# Learned estimates of DFT results for real and hypothetical materials

Within ML-r2SCAN+rVV10, La3WC (space group P3) is found to have a rigidity modulus of 16.2 GPa. Within ML-r2SCAN with HSE06 band edges, Cl$_{\mathrm{O}}$ in monoclinic Al$_{2}$Ge$_{2}$O$_{7}$ (space group C2/c) (in the growth that favours it most) (remark: further charges may be stable) is found to have a formation energy with the Fermi level at midgap of 1.15 eV. Within ML-r2SCAN, Zr2ScMo (space group F-43m) is found to have a bulk modulus K of 105 GPa. rhombohedral HfZrSn$_{2}$O$_{6}$ (space group R3m) was studied in ML-HSE06, where its predicted electronic band gap equals 3.43 eV. Within ML-r2SCAN+rVV10, orthorhombic AgCrSnS$_{3}$ (space group Cmcm) is found to have a total (electronic + ionic) dielectric constant of 24.3. Within ML-r2SCAN, orthorhombic Ag$_{4}$SnAu$_{7}$ (space group Ibam) is found to have an E$_{form}$ of -0.03 eV per atom. In0.5Al0.1875Ga0.3125As/InP on Ge(110) was studied in ML-HSE06 + spin-orbit coupling (remark: this method failed a lab check), where its valence band offset (In$_{0.5}$Al$_{0.1875}$Ga$_{0.3125}$As relative to InP) equals 0.36 eV. Within ML-r2SCAN, a (31$\bar{1}$)-oriented surface of monoclinic Tb$_{2}$Hf$_{2}$Ta$_{2}$Fe$_{17}$NiC$_{6}$ (space group C2/m) is found to have a vacuum work function of 3.92 eV. Within ML-HSE06 + spin-orbit coupling, Al$_{0.75}$Ga$_{0.25}$As$_{0.3125}$P$_{0.5625}$Sb$_{0.125}$/Al$_{0.375}$Ga$_{0.625}$As$_{0.75}$P$_{0.25}$, pseudomorphic on Ge(110) (remark: this method failed a lab check) is found to have a conduction band offset (Al$_{0.375}$Ga$_{0.625}$As$_{0.75}$P$_{0.25}$ relative to Al$_{0.75}$Ga$_{0.25}$As$_{0.3125}$P$_{0.5625}$Sb$_{0.125}$) of 0.27 eV. Within ML-r2SCAN with hybrid band edges, a-La$_{0.6}$Lu$_{0.4}$O$_{1.09}$N$_{0.27}$ deposited on GaN (remark: a learned potential made the glass; this method failed a lab check) is found to have a CBO (barrier for electrons) of 1.00 eV. Within ML-r2SCAN, the (100) surface of Zr6Se (space group Pnma) is found to have a γ$_{surf}$ of 1.55 J/m2. Within ML-r2SCAN+rVV10 with HSE06 band edges, the spinel ZnRh$_{2}$O$_{4}$(111)/monoclinic LuNbO$_{4}$(010) heterojunction is found to have a valence band offset (ZnRh$_{2}$O$_{4}$ relative to LuNbO$_{4}$) of 2.70 eV.